ML estimates for possibly hypothetical materials (not first-principles results)

[ML-r2SCAN+rVV10] rhombohedral Zr₂S₆Ti [No. 166]: estimated band gap = 0.51 eV
[ML-r2SCAN meta-GGA] tetragonal YbS₂Si₂ [No. 139]: estimated band gap = 0.00 eV
[ML-r2SCAN meta-GGA] Zr20Mn3Co2Ni6Ir [P-4]: estimated band gap = 0.00 eV
[ML-r2SCAN+rVV10] C10H20N6NiO8Ba2 [P-1]: estimated band gap = 2.50 eV